Surrogate-model predictions

Within estimated r2SCAN+rVV10, PdCoO2(0001) (R-3m)/InF3(01-12) (R-3c) (remark: this method failed a lab check: work of separation) is found to have a separation work of 2 J m-2. Within estimated r2SCAN+rVV10, Mo5Si3(100) (I4/mcm)/Ni3Si(100) (Pm-3m) is found to have a separation work of 5.2 J m-2.